Output of a DFT surrogate for real and hypothetical materials

When a-Ga$_{2}$O$_{3}$ deposited on Ge is calculated with ML-r2SCAN with hybrid band edges (remark: a learned potential made the glass; this method failed a lab check), the conduction-band offset ΔE$_{c}$ (Ga$_{2}$O$_{3}$ relative to Ge) is 0.29 eV.
When Ba$_{3}$Ge$_{4}$Se (I4/mcm) is calculated with ML-HSE06 hybrid DFT, the estimated bandgap is 0.96 eV.
When a (10-14)-oriented surface of Mo$_{8}$Sc$_{3}$N$_{16}$ (P6$_{3}$/mmc) is calculated with ML-r2SCAN meta-GGA, the workfunction is 4.94 eV.
We ran ML-r2SCAN with hybrid band edges on a-La$_{0.8}$Hf$_{0.2}$O$_{1.37}$N$_{0.15}$ deposited on SiGe$_{3}$ (remark: a learned potential made the glass; this method failed a lab check) and found that its conduction-band offset ΔE$_{c}$ (La$_{0.8}$Hf$_{0.2}$O$_{1.37}$N$_{0.15}$ relative to SiGe$_{3}$) is 2.14 eV.